These calculated values have been blurred a little, so none is exact

{"formula": "zinc-blende SiGe", "case": "vacancy on the Si site beside a Sn atom occupying a Ge site, an ordered alloy", "xc": "approximate HSE06", "remark": "Sn_Ge(0) can rearrange into a lower defect", "binding energy of the neutral pair [eV]": 0.99}
{"formula": "crystalline InGaZnO4, with Ga and Zn ordered in rows", "case": "F replacing an O atom next to substitutional Sn on the Ga sublattice", "xc": "approximate HSE06", "energy gain upon F_O(+1) + Sn_Ga(+1) + 2 e⁻ → F_O–Sn_Ga(0) [eV]": -0.2}
{"formula": "wurtzite GaN", "case": "Fe_Ga-F_i pair", "xc": "approximate HSE06", "remark": "Fe_Ga–F_i can rearrange into a lower defect; F_i can rearrange into a lower defect", "energy lowering upon pairing, Fe_Ga(0) + F_i(0) → Fe_Ga–F_i(0) [eV]": 1.09}
{"formula": "Hf0.5Zr0.5O2 in hafnia's polar orthorhombic form, with Hf and Zr in alternate (001) planes", "case": "nearest-neighbour pair of Ta occupying one Hf site and a single O vacancy", "xc": "approximate HSE06", "remark": "some electrons of Ta_Hf(-3) may be the host's own", "complex binding energy, Ta_Hf(-3) + v_O(0) → Ta_Hf–v_O(-3) [eV]": 1.4}